Q: What does ML-r2SCAN+rVV10 give for rhombohedral TmYbO5 in R-3m?
A: The ΔEf is -2.54 eV per atom.